1. NaMgCrF6 [P-31c]: ML-r2SCAN+U mean electron effective mass 31 electron masses
2. Ir2SnGe [R3m]: ML-r2SCAN meta-GGA shear modulus 54 GPa
3. C6H4N8O3 [C2/c]: ML-HSE06 hybrid DFT estimated band gap 3.49 eV
4. potassium magnesium fluoride (100) (Pm$\bar{3}$m) covered by Hf$_{5}$Ge$_{3}$(10$\bar{1}$0) (P6$_{3}$/mcm): ML-r2SCAN+rVV10 with HSE06 band edges (remark: this method failed a lab check) electron barrier 2.55 eV
5. Li$_{2}$P$_{3}$ [C2/m], neutral Li vacancy, Li-rich limit: ML-r2SCAN+rVV10 formation energy 2.26 eV
6. HfSi3 on amorphous HfO2 with 4.5 O/nm² between them: ML-r2SCAN meta-GGA (remark: a learned potential made the glass) unrelaxed work of separation 3.15 J/m²
7. CrNaP$_{2}$Se$_{6}$ [C2], (001) facet: ML-r2SCAN meta-GGA ionization potential 5.57 eV
8. OsC$_{3}$O$_{3}$F$_{2}$ [P3$_{1}$], C vacancy, at the allowed chemical potentials that minimize its formation energy: ML-r2SCAN with HSE06 band edges (remark: further charges may be stable) formation energy with Fermi level in mid gap 1.72 eV
9. ErRhO3 [Pnma], at 300 K: ML-r2SCAN+U isotopically pure lattice thermal conductivity 5.5 W/(m K)
10. ZnCdS$_{2}$ [Pmc2$_{1}$], Ce at the Cd position, at the allowed chemical potentials that minimize its formation energy: ML-r2SCAN with HSE06 band edges (remark: further charges may be stable) formation energy with Fermi level in mid gap 0.90 eV
11. NaLiZrTe3 [P21/m]: ML-r2SCAN meta-GGA mean electron effective mass 0.76 electron masses
12. Si$_{2}$VO$_{6}$ [Pnnm], temp. 300 K: ML-r2SCAN+U isotopically pure lattice thermal conductivity 10.3 W/(m K)
13. amorphous Hf$_{20.9}$Ta$_{9}$Al$_{2.3}$O$_{67.8}$: ML-r2SCAN meta-GGA (remark: a learned potential made the glass) static dielectric constant 18.3
14. Mn$_{2}$SeS [R$\bar{3}$m], (21$\bar{3}$4) facet, from the bulk band edges: ML-r2SCAN meta-GGA ionization potential 4.96 eV
15. Mg2Ni4SnSb [P4/mmm]: ML-r2SCAN meta-GGA plasma frequency 5.67 eV
16. indium arsenide (110) contacted by NbPd$_{3}$: ML-r2SCAN with HSE06 band edges (remark: this method failed a lab check) electron barrier -0.40 eV